Estimated by a model fitted to DFT

| Crystal | System | Method | Binding energy (positive if they attract) (between neutral defects) [eV] |
|---|---|---|---|
| wurtzite GaN | O-on-N substitution directly beside a single Cr interstitial | ML-HSE06 | 0.37 |